Estimates, from a fitted model

For each compound: ML-estimated average volume per atom [Å³ per atom]; ML-estimated Debye temperature [K]; ML-estimated Hill shear modulus [gigapascals]; ML-estimated total thermal conductivity [W/(m K)]
LiRb2P3H2O10 (space group P-1) | 13.71 330 16.7 1.08
TbWB<sub>4</sub> | 10.67 660 190 13.2
NaCaTa2O6(OH) (space group Ama2) | 12.06 440 65 1.62
Na3SI (space group R3) | 27.8 240 13.1 1.50
K<sub>2</sub>Ba<sub>2</sub>Sb<sub>2</sub>O | 33.8 180 15.4 0.88
Er3AlC | 22.0 330 67 2.85